Surrogate-model predictions

At the ML-estimated HSE06 level, substitutional Sn on the Si site next to the O vacancy in α-quartz SiO2 shows a Fermi-level-dependent binding energy at the conduction band's bottom of 2.14 eV.
According to ML-predicted HSE06, the Be-on-Si substitution with substitutional N on the C site as its nearest neighbour in 3C-SiC has an energy lowering upon pairing, Be_Si(-1) + N_C(+1) → Be_Si–N_C(0) of 1.17 eV.
At the ML-predicted HSE06 level, a Cu atom at an interstitial site beside Hf replacing an In atom in bixbyite In2O3 (space group Ia-3) shows a binding energy of the pair in charge state +2 of -0.25 eV.
According to estimated HSE06, a vacancy on the Si sublattice as a nearest neighbour of Li occupying one Si site in sinoite (Si2N2O) has a binding energy of the pair in charge state +2 of 2.02 eV.